Estimated by a model fitted to DFT

When a nearest-neighbor pair of the O vacancy and an In atom occupying a Be site in wurtzite BeO (space group P63mc) is calculated with ML-estimated HSE06, the binding energy for all-neutral constituents is 4.08 eV. When C on Ge's site next to Sn on Si's site in zinc-blende SiGe (an ordered alloy) is calculated with estimated HSE06, the binding energy (positive if they attract) (C_Ge(0) + Sn_Si(0) → C_Ge–Sn_Si(0)) is 0.4 eV. We ran ML-estimated HSE06 on the Mg_Zr-Co_i pair in monoclinic ZrO2 and found that its binding energy in the neutral charge state is 5.53 eV. When the Cu_La-Y_La pair in hexagonal La2O3 is calculated with ML-estimated HSE06, the binding energy when E_F lies at mid-gap is 0.17 eV. When a single Ga atom replacing Si next to the Cl_Si substitutional defect in 4H-SiC (space group P63mc) is calculated with surrogate HSE06, the reaction energy gain for Cl_Si(0) + Ga_Si(-1) → Cl_Si–Ga_Si(-1) is 0.29 eV. When silicon substituting for nitrogen next to an extra, interstitial lithium atom in wurtzite GaN is calculated with estimated HSE06, the energy gain upon Si_N(+1) + Li_i(+1) → Si_N–Li_i(+2) is -0.03 eV. We ran estimated HSE06 on a complex of a Nb_Mg substitution and a vacant Mg site in B1 MgO and found that its binding energy (positive if they attract) (Nb_Mg(+2) + v_Mg(-2) → Nb_Mg–v_Mg(0)) is 1.94 eV. When the nearest-neighbour pair of the Ga-on-As substitution and Ni at an interstitial site in zinc-blende GaAs is calculated with ML-estimated HSE06, the energy released by the reaction Ga_As(0) + Ni_i(0) → Ga_As–Ni_i(0) is 1.06 eV. We ran ML-HSE06 on the 1NN complex of substitutional Ta on the Al site with an interstitial H atom in zinc-blende AlAs (space group F-43m) and found that its complex binding energy for total charge +3 is -0.61 eV. We ran ML-HSE06 on a nearest-neighbor pair of a V_Hf vacancy and P replacing a Hf atom in monoclinic HfO2 and found that its binding energy when E_F lies at the host's own trapped hole's level is 0.15 eV. We ran ML-HSE06 on S at a site normally held by O as a nearest neighbour of one Mo atom in place of a host Ga atom in β-Ga2O3 and found that its binding energy (positive if they attract) (Mo_Ga(+3) + S_O(0) → Mo_Ga–S_O(+3)) is -0.1 eV. We ran ML-estimated HSE06 on a complex of a single C atom replacing Se and a single W vacancy at nearest-neighbour separation in 2H-WSe2 (space group P63/mmc) and found that its binding energy (positive if they attract) (C_Se(0) + v_W(-1) → C_Se–v_W(-1)) is 0.97 eV.